Machine-learning estimates, not calculations

zinc-blende GaAs, complex of Cu on the Ga site and an extra, interstitial N atom; ML-predicted HSE06 (remark: shallow levels aren't counted); E(0/-1) − E_VBM 0.23 eV
HfO2 [Pca21], nearest-neighbour configuration of substitutional B on the Hf site and La on the Hf sublattice; ML-HSE06 (remark: shallow levels aren't counted); (0/-2) level measured from the valence band maximum 1.49 eV
monoclinic Ga2O3, F on O's site next to interstitial Ga; surrogate HSE06 (remark: shallow levels aren't counted); +2/0 ionization level above the VBM 3.97 eV
wurtzite ZnO [P63mc], N_i interstitial beside silicon substituting for zinc; estimated HSE06 (remark: shallow levels aren't counted); thermodynamic +2/+1 level above the valence band 0.41 eV
α-Al2O3, Sn on Al's site next to interstitial Co; ML-HSE06 (remark: shallow levels aren't counted); location of ε(+2/0) above the valence band edge 5.06 eV
β-Si3N4, nearest-neighbor pair of interstitial hydrogen and a Sn_Si substitution; ML-HSE06 (remark: shallow levels aren't counted); thermodynamic charge transition level (-1/-3) from the valence band 5.14 eV
4H-SiC, 1NN complex of a single Ag atom replacing Si with the Si_i defect; ML-HSE06 (remark: shallow levels aren't counted); thermodynamic +2/+1 level above the valence band 0.03 eV
2H-MoS2 [P63/mmc], complex of substitutional scandium on the molybdenum sublattice and a hydrogen interstitial; surrogate HSE06 (remark: shallow levels aren't counted); ε(0/-1) above the valence band maximum 0.17 eV
rutile TiO2, Ca occupying one Ti site directly beside an extra H atom between lattice sites; ML-HSE06 (remark: shallow levels aren't counted); transition level above valence band (+1/-1) 0.53 eV
wurtzite GaN, As_Ga-S_N complex; estimated HSE06 (remark: shallow levels aren't counted); energy of the +3/+1 transition above the valence band top 1.58 eV
α-quartz SiO2, one Nb atom in place of a host Si atom in the first coordination shell of Sn on the Si sublattice; ML-HSE06 (remark: shallow levels aren't counted); (0/-1) level measured from the valence band maximum 5.4 eV
CaF2 [Fm-3m], substitutional Sc on the Ca sublattice next to a Ca vacancy; ML-predicted HSE06 (remark: shallow levels aren't counted); position of the 0/-1 level above the VBM 1.54 eV
crystalline InGaZnO4, with Ga and Zn ordered in rows, Re_Zn substitution beside indium at a gallium site; ML-HSE06 (remark: shallow levels aren't counted); transition level above valence band (+2/+1) 2.6 eV
wurtzite BeO, Cu on Be's site next to I on O's site; surrogate HSE06 (remark: shallow levels aren't counted); +1/0 ionization level above the VBM 3.4 eV
2H-WS2 [P63/mmc], complex of an In_W substitution and substitutional Sn on the W sublattice; ML-predicted HSE06 (remark: shallow levels aren't counted); energy of the -3/-4 transition above the valence band top 1.5 eV
rutile SnO2, Ag on Sn's site next to F on O's site; ML-HSE06 (remark: shallow levels aren't counted); thermodynamic 0/-1 level above the valence band 1.08 eV